Estimates, from a fitted model

# ML-estimated bandgap [eV]; ML-estimated Debye temperature Θ_D [kelvins]; ML-estimated enthalpy of formation ΔH_f [eV/atom]
tetragonal AgBS2 (I-42d) = 3.45 297 -0.36
orthorhombic Ba2Ga2O5 (Ima2) = 4.36 345 -2.66
Ba2Zn0.19Mg0.01B2Se5.2 = 2.63 183 -1.18
Cs2LiGdCl6 = 6.20 193 -2.48
CSeNOF5 = 4.92 186 -1.27
KSnTmS4 = 2.46 212 -1.44
V0.05Ti0.95Co2O4 = 2.10 511 -2.15
C15.8O0.2H12N8PdPtS4 = 2.35 218 0.11
Hg2P0.8I0.2O3F = 3.25 186 -1.59
Sr4.8042Eu3.2028Ge2.043Sb7.949Se24 = 1.14 189 -1.04
Sr0.93Ba0.07Cu2O2 = 3.28 285 -1.58
KAsSe1.92S0.08 = 1.77 161 -0.68
P4/mnc Rb2SBr6 = 2.09 139 -0.96
Cu17O15 = 1.32 305 -0.77
Ag2ScSe3 = 1.05 185 -0.88
Cs2Pb2ICl5 = 2.57 137 -1.56
C2/m BaSeF = 2.10 228 -2.90
CsRb(AsO4)2 = 4.36 210 -1.25
Rb2NaYBr6 = 5.26 153 -2.12
LaRhS3 = 0.90 330 -1.49
CsBAg0.85Li0.15Se3 = 2.04 137 -0.63
Ag2Cd0.9Zn0.1SnSe4 = 1.09 170 -0.38
Cmcm CsPrCdS3 = 3.08 194 -1.66
ZnSc2S2.3Se1.7 = 1.72 308 -1.74
Cd0.2Ga0.06In2.34Ag0.4Te4 = 0.73 162 -0.38
NaCe3P4I3N10 = 2.60 334 -1.17
Sr2CaFe2(SbO4)2 = 1.74 332 -2.25
K0.2Li0.8F = 11.94 544 -3.16
Ba2As0.94H0.06SbSe5 = 1.34 182 -1.14
K3Tl2Cl9 = 3.08 143 -1.48
RuS0.6468O1.3132 = 1.60 545 -1.11
Li2HfO3 = 5.85 488 -3.09